Estimates, from a fitted model

For each compound: ML-estimated transverse speed of sound [km/s]; ML-estimated bulk modulus B [GPa]
BaFe4Bi12 is 1.5, 56
NbInS is 2.7, 105
Ce0.75La0.25B6.2 is 5.1, 175
Nd2HfO5 is 2.9, 141
La2Zn3O6 is 2.9, 127
PdDyP is 2.6, 123
In0.99Pb0.01 is 0.9, 40.4
MoCrZr is 2.7, 182